- Ir(001)/YF₃(010) (β-YF3 structure): ML-r2SCAN+rVV10 (remark: this method failed a lab check) work of separation 0.48 J/m²
- ScGe₃N₅ [P2₁]: ML-r2SCAN electron effective mass 0.45 m_e